Properties predicted by machine learning for known or invented materials (not calculations):

| compound | space group | case | method | remark | result |
|---|---|---|---|---|---|
| SnAu2RaS4 | I222, #23 | - | ML-r2SCAN+rVV10 | - | shear modulus 11.0 GPa |
| W (110) in contact with RuO2 (100) (rutile structure) | - | - | ML-r2SCAN+rVV10 | this method failed a lab check | work of separation 4.52 J/m² |
| Sr2Si7O16 | P-4b2, #117 | Va_Sr center, optimal growth conditions for forming the defect | ML-r2SCAN with HSE06 band edges | further charges may be stable | formation energy with Fermi level in mid gap 1.57 eV |
| CuNd3SiO7 | P6_3, #173 | - | ML-HSE06 hybrid DFT | - | electronic permittivity 3.95 |
| PtHf | Cmcm, #63 | (1 1 1) surface | ML-r2SCAN+rVV10 | - | work function 4.17 eV |
| largely disordered Bi/amorphous ZrO2 stack, with 4.5 O/nm² at the interface | - | - | ML-r2SCAN meta-GGA | a learned potential made the glass | unrelaxed work of separation 2.36 J/m² |
| La2SiO5 (100) (P2_1/c) deposited on NaBr (110) (Fm-3m) | - | - | ML-r2SCAN+rVV10 with HSE06 band edges | - | valence offset (film less substrate) -0.23 eV |
| Ga2MnLa | Pnma, #62 | - | ML-r2SCAN+rVV10 | - | bulk modulus 70 GPa |
| strontium cerate | R3c, #161 | - | ML-r2SCAN meta-GGA | - | shear modulus 45.5 GPa |
| GeRu2O7 | C2/c, #15 | - | ML-r2SCAN+U | - | hole mass 2.47 m_e |
| Fe3BiO6 | Pnma, #62 | - | ML-r2SCAN+U | - | estimated band gap 2.14 eV |
| β-Ga0.75Al1.25O3/β-In0.5Al1.5O3 heterostructure, strained to β-Al0.5Ga1.5O3 (001) | - | - | an ML model of a dielectric-dependent hybrid+SOC | this method failed a lab check | electron barrier from the first layer into the second -0.36 eV |
| MgFeBrO6 | P312 | - | ML-r2SCAN meta-GGA | - | hole mass 6.8 m_e |
| Bi2Sn3Mg3O13 | Pna2_1, #33 | - | ML-PBE0 | without LO-TO splitting | highest zone-center phonon 725 cm⁻¹ |
| Ca2Cd3Si3Ag2As8 | Cmc2_1, #36 | Si_Cd center | ML-DD-RSH-CAM | further charges may be stable | transition level above valence band (0/-1) 0.80 eV |
| Bi2SeS2 | P1, #1 | Cr_Bi center | an ML model of the study of a defect (r2SCAN+rVV10, against HSE06's band edges) | further charges may be stable | defect's formation energy in mid-gap, under the growth that favours it 1.23 eV |
| Sr0.5Pb0.5Zr0.75Ti0.25O3/KTa0.75Nb0.25O3 on La0.5Bi0.5Al0.25In0.75O3(001) | - | - | an ML model of a dielectric-dependent hybrid+SOC | this method failed a lab check | electron barrier from the first layer into the second -1.02 eV |
| C12H21ClBr2O | P-1 | - | ML-HSE06 hybrid DFT | - | estimated band gap 5.26 eV |
| Cu | Fm-3m | dilute Mo solute | ML-r2SCAN meta-GGA | - | heat of solution from its element 2.04 eV |
| IrNi3Mg2 | P6_3/mmc, #194 | - | ML-r2SCAN meta-GGA | - | formation energy -0.23 eV per atom |
| RuAl (100) (Pm-3m)/CaO (100) (Fm-3m) | - | - | ML-r2SCAN+rVV10 with HSE06 band edges | this method failed a lab check | electron barrier 2.10 eV |
| Sn2Pd | I4/mcm, #140 | (1 0 1) surface | ML-r2SCAN meta-GGA | - | work function 4.36 eV |
| Mo2ZrZnO8 | P2, #3 | Va_O center | ML-DD-RSH-CAM | further charges may be stable | transition level above valence band (+1/0) 1.79 eV |
| amorphous Sn62Hf13In13Ga12 oxide | - | - | ML-r2SCAN meta-GGA | a learned potential made the glass | static dielectric constant 15.0 |
| non-crystalline La0.68Si0.26Y0.06O1.185N0.296 | - | - | ML-r2SCAN meta-GGA | a learned potential made the glass | formation energy -3.02 eV/atom |
| Zn4URb2Te5Se2 | R3m, #160 | - | ML-r2SCAN and r2SCAN+rVV10 | - | electronic permittivity 6.34 |
| Au3Pd8Bi21Mn2 | I4/mmm, #139 | - | ML-r2SCAN meta-GGA | - | bulk modulus 72 GPa |
| V3K2O8 | P-1, #2 | - | ML-r2SCAN+U | - | estimated band gap 1.19 eV |
| Ge2SiS2 | P2_1/c, #14 | temperature: 300 | ML-r2SCAN+rVV10 | - | mean lattice thermal conductivity with one isotope of each element at 300 K by the Boltzmann equation in r2SCAN 5.3 W/(m K) |
| AuSn on a diamond (110) substrate | - | - | ML-r2SCAN with HSE06 band edges | this method failed a lab check | electron barrier 4.07 eV |
| Pt6NiMg5 | Immm, #71 | (0 0 1) surface | ML-r2SCAN meta-GGA | - | surface energy 1.60 J/m² |
| Cu2SiO3 | Cmc2_1, #36 | Si_i center | ML-r2SCAN with HSE06 band edges | further charges may be stable | transition level above valence band (0/-1) 1.78 eV |